Estimates for ideal, clean interfaces

Within ML-predicted r2SCAN+rVV10, tetragonal Sr3Ti2O7 (001) on cubic Na2S (110) is found to have a work of separation W_sep of 0.46 J m-2.